| Compound | Space group | Theory | Result |
|---|---|---|---|
| CaO8Ta2Zr | P2 | ML-DFT-r2SCAN | m_pol (holes) 9.8 m_e |
| GaIr6Mo | P4/mmm | ML-DFT-r2SCAN | atomisation energy per atom including spin-orbit effects 6.11 eV/atom |